At the ML-r2SCAN+rVV10 shifted to the HSE06 gap level, IrTaS₄ (Pmn2₁, No. 31) shows a Δn(589 nm) of 0.98.
According to ML-DFT (r2SCAN), La12Cu8Ni4Ge6Pb3 (Cm) has an ε2^inter(1 eV) of 29.0.
According to ML-DFT (r2SCAN), Sr4Mg3Ga9Cu8 (P-6) has a largest atom-resolved magnetic moment of 0.124 Bohr magnetons.
At the ML-r2SCAN+U level, Pt₂ZnO₆ (P3̄1m, No. 162) shows a phonon free energy Fph(600 K) of -45 meV atom⁻¹.
At the ML-DFT (r2SCAN) level, Al₅Pd₆La₃ (Immm, No. 71) shows an ε2^inter(1.25 eV) of 27.4.
At the ML-r2SCAN+rVV10 level, Y2NiAu (R3m) shows a ρλ along the worst axis of 19.8 ×10⁻¹⁶ Ω m².
At the ML-r2SCAN+rVV10 and r2SCAN level, AcAgSrS₃ (P2₁/m, No. 11) shows a polaronic electron mass of 0.75 m_0.
At the ML-r2SCAN+U shifted to the HSE06 gap level, BiV₂MnO₈ (Cmmm, No. 65) shows a predicted onset energy in excess of the band gap Eg of 0.405 eV.
At the ML-DFT (r2SCAN) level, Cr₂Ni₄Ti₃ (P3̄m1, No. 164) shows a speed of sound (transverse waves) of 3.08 km/s.
At the ML-HSE06+SOC level, the interface of Ga₀.₅₆₂₅In₀.₄₃₇₅As with Ga₀.₇₅Al₀.₂₅As, pseudomorphic on InP(001) shows a predicted energy gap of the first layer of 0.63 eV.
According to ML-DFT (r2SCAN), CuZrGeSi (P4/nmm, No. 129) has an ε2^inter(0.75 eV) of 32.0.
At the ML-r2SCAN+rVV10 level, CaSiS₃ (C2/c, No. 15) shows a phonon free energy Fph(100 K) of 43.7 meV atom⁻¹.